Output of a DFT surrogate for materials that may not exist (not first-principles results).

When cubic Cs2TeBr6 (100) covered by body-centered cubic V (100) is calculated with ML-r2SCAN+rVV10 (remark: this method failed a lab check), the work of interfacial separation is 0.94 J/m2. When Fm-3m Pd(110) on I41/a BaWO4(001) is calculated with ML-r2SCAN+rVV10 (remark: this method failed a lab check), the work of interfacial separation is 0.93 J/m2. When tetragonal CuGaSe2 (101) covered by β-MoTe2 (001) is calculated with ML-r2SCAN+rVV10 (remark: this method failed a lab check), the work of interfacial separation is 0.25 J/m2. We ran ML-r2SCAN+rVV10 on orthorhombic GeSe (001) covered by orthorhombic Pd7Se4 (100) (remark: this method failed a lab check) and found that its work of interfacial separation is 1.29 J/m2. We ran ML-r2SCAN+rVV10 on R-3m KLaO2(10-14) on Pnma ZrPtGe(001) (remark: this method failed a lab check) and found that its work of interfacial separation is 1.42 J/m2. We ran ML-r2SCAN+rVV10 on P6/mmm ScB2(0001) on F-43m ZnSe(110) (remark: this method failed a lab check) and found that its work of interfacial separation is 2.11 J/m2. When Pm-3m BaSnO3(110) on R-3m NaHoS2(10-14) is calculated with ML-r2SCAN+rVV10 (remark: this method failed a lab check), the work of interfacial separation is 0.99 J/m2. We ran ML-r2SCAN+rVV10 on I-42d CuBSe2(101) on P21/m Bi2In4S9(001) (remark: this method failed a lab check) and found that its work of interfacial separation is 0.76 J/m2. When P6/mmm LaCu2(0001) on Fd-3m LaPt2(111) is calculated with ML-r2SCAN+rVV10 (remark: this method failed a lab check), the work of interfacial separation is 3.02 J/m2. When Fm-3m ThO2(110) on F-43m AlP(100) is calculated with ML-r2SCAN+rVV10 (remark: this method failed a lab check), the work of interfacial separation is 1.81 J/m2. When hexagonal WSe2 (0001) covered by hexagonal KSnAs (10-10) is calculated with ML-r2SCAN+rVV10 (remark: this method failed a lab check), the work of interfacial separation is 0.28 J/m2. We ran ML-r2SCAN+rVV10 on cubic GaAs (110) covered by L21 Co2FeSi (110) (remark: this method failed a lab check) and found that its work of interfacial separation is 2.13 J/m2. When Immm V3B4(001) on Fm-3m ZrO2(111) is calculated with ML-r2SCAN+rVV10 (remark: this method failed a lab check), the work of interfacial separation is 2.32 J/m2. We ran ML-r2SCAN+rVV10 on cubic TaIr3 (110) covered by orthorhombic perovskite SrRuO3 (100) (remark: this method failed a lab check) and found that its work of interfacial separation is 3.66 J/m2. We ran ML-r2SCAN+rVV10 on R-3m RbHoS2(11-20) on Pnma GeSe(100) (remark: this method failed a lab check) and found that its work of interfacial separation is 0.50 J/m2. When Im-3m W(110) on C2/m NbSb2(001) is calculated with ML-r2SCAN+rVV10 (remark: this method failed a lab check), the work of interfacial separation is 3.99 J/m2.